Machine-learning estimates for materials that may not exist (not calculations):

According to ML-r2SCAN+rVV10, Zr(SO₄)₂ [P2/c] has a B_0 of 51.4 GPa. According to ML-r2SCAN+U, TlY2Cu3O6 [C2/m] (at 300 K) has a monoisotopic lattice thermal conductivity of 8.2 W m-1 K-1. At the ML-RPBE level, a (1 3 0)-oriented surface of Fe₅Ge [Immm] shows a nitrogen adsorption energy calculated with the RPBE functional of -0.72 eV. According to an ML model of a learned potential, amorphous Te-Mg-O-N (cation ratio Te:Mg = 79:21, N/(N+O) = 0.29) has a dens. of 4.59 g cm⁻³. According to ML-r2SCAN, a (1 1 2)-oriented surface of V₁₂ZnSn₃ [Pmmm] has a work function of 4.07 eV. According to ML-r2SCAN, a (0 1 0)-oriented surface of KSrPS₄ [Pnma] (from the bulk band edges) has an ionization energy of 5.28 eV. According to ML-r2SCAN, amorphous Sb17Fe16Se47Te20 (remark: a learned potential made the glass) has a static relative permittivity of 24.3. According to ML-r2SCAN+rVV10, CsHSrBr4 [P21/m] has an electron effective mass of 0.40 m_e. At the ML-r2SCAN+rVV10 with HSE06 band edges level, P-3m1 SiTe2(01-11) on Pmc21 AlGaN2(010) [wurtzite (10-10)] (remark: this method failed a lab check) shows a Schottky barrier height for electrons of 1.95 eV. According to ML-DD-RSH-CAM, Al incorporated on the Ge sublattice (AlGe) in ordered GeSe₁.₅S₀.₅ [Cm] (remark: further charges may be stable) has an acceptor level (0/-1) above E_v of 0.91 eV. At the ML-r2SCAN level, Al₉In₃Pd₁₆Rh₄ [P4/mmm] shows a heat of formation of -0.77 eV/atom. According to ML-r2SCAN, GdLu2AsO7 [Cmcm] has an electron effective mass of 0.54 m_e.